This document contains no calculations or measurements, only machine-learned estimates of what each named method would give. Some random noise has been added.

ML-estimated HSE06 puts the binding energy (positive if they attract) (between neutral defects) for the Au-Se pair (Au<sub>i</sub>–Se<sub>Si</sub>) in diamond cubic silicon at about 1.1 eV.
For a system consisting of the Se-Ti pair (Se_Si–Ti_i) in diamond cubic Si (Fd-3m, No. 227), the ML-estimated HSE06 binding energy Eb (> 0 is attractive) for neutral defects is about 0.6 eV.
As for the Cl_i defect bound to a single P3V defect in diamond-cubic Ge (Fd-3m), the interstitial trapping energy (energy before capture minus energy after, neutral charge states throughout) with ML-estimated HSE06 comes out at 2.8 eV.
The ML-estimated HSE06 association energy for neutral defects (positive = bound) for Sr on Ge's site next to interstitial B in zinc-blende SiGe (F-43m, an ordered alloy) is about 3.42 eV.
